Estimated by a model fitted to DFT

| Crystal | Method | Remark | Work of separation [J/m²] |
|---|---|---|---|
| Fd-3m TiW(100) [bcc (100)] on Fm-3m Cu(111) | ML-r²SCAN+rVV10 | - | 3.39 |
| Pnma Pt2Ge3(100) on I4/mcm V5Si3(101) | ML-r²SCAN+rVV10 | - | 3.7 |
| dititanium carbide (111) on top of HgIn(01-12) | ML-r²SCAN+rVV10 | - | 2.93 |
| molybdenum diboride (10-14) on top of barium tritelluride (100) | ML-r²SCAN+rVV10 | this method failed a lab check: work of separation | 1.67 |
| platinum monogermanide (011) on top of CoPt(101) | ML-r²SCAN+rVV10 | - | 2.51 |
| potassium lutetium sulfide (10-14) on top of BaAgP(11-20) | ML-r²SCAN+rVV10 | - | 0.7 |
| ceria(111) on top of hexagonal boron nitride (0001) | ML-r²SCAN+rVV10 | - | 0.37 |
| film of palladium(001) on cobalt disilicide (110) (fluorite structure) | ML-r²SCAN+rVV10 | this method has passed no lab check, and failed one on pairs that react | 4.22 |
| gallium(001) on top of triclinic HZO(001) [baddeleyite (001)] | ML-r²SCAN+rVV10 | this method failed a lab check: work of separation | 0.89 |
| Fd-3m Bi2Ru2O7(110) on Cc Cu2GeS3(010) | ML-r²SCAN+rVV10 | this method failed a lab check: work of separation | 1.48 |
| Li₂CeN₂(0001) on top of Y₃TaO₇(110) | ML-r²SCAN+rVV10 | - | 1.22 |
| P-6m2 WN(0001) on R3m CsGeI3(11-20) | ML-r²SCAN+rVV10 | this method failed a lab check: work of separation | 1.36 |
| Ta₂Se₃(10-1) on top of gallium fluoride (01-12) | ML-r²SCAN+rVV10 | this method failed a lab check: work of separation | 0.46 |
| Cmcm VB(010) on F-43m NbRuSb(110) | ML-r²SCAN+rVV10 | this method failed a lab check: work of separation | 3.95 |
| I4/mmm In(110) on Cmce P(010) | ML-r²SCAN+rVV10 | this method failed a lab check: work of separation | 0.47 |
| cubic copper(I) iodide (110) on top of sodium iodide (100) | ML-r²SCAN+rVV10 | - | 0.17 |
| film of osmium(0001) on molybdenum monocarbide (10−10) (tungsten carbide structure) | ML-r²SCAN+rVV10 | this method has passed no lab check, and failed one on pairs that react | 5.39 |
| cesium dichloroiodide (10-11) on top of lead iodide (0001) | ML-r²SCAN+rVV10 | - | 0.18 |
| platinum(100) on top of calcium oxide (100) | ML-r²SCAN+rVV10 | this method failed a lab check: work of separation | 1.51 |
| titanium(10-10) on top of yttrium niobate (010) | ML-r²SCAN+rVV10 | this method failed a lab check: work of separation | 2.37 |
| AuSn₄(001) on top of bismuth(01-12) | ML-r²SCAN+rVV10 | - | 0.75 |
| film of titanium aluminide (101) on tantalum monoboride (101) (CrB structure) | ML-r²SCAN+rVV10 | this method has passed no lab check, and failed one on pairs that react | 4 |
| Pnnm CaBr2(110) on Pnnm PtO2(010) | ML-r²SCAN+rVV10 | - | 0.92 |
| TaNi₂(001) on top of hafnium germanate (001) | ML-r²SCAN+rVV10 | this method failed a lab check: work of separation | 1.62 |